Estimates, from a fitted model

Table. ML-estimated lattice constant a [Angstrom].
HfNbHNZrC5 (Fm-3m), 5.377
K3ErGe2O7 (P6_3/mcm), 8.66
Rb4VO5 (I4/m), 9.82
Cd0.96Zn0.04O (Fm-3m), 4.953
SrAu2F12 (P-4m2), 6.44
LuAgMo3O8 (P3m1), 5.916
LiH3Ge3N3BrO3 (R3m), 7.87
SrCuZnAs2 (P-3m1), 4.194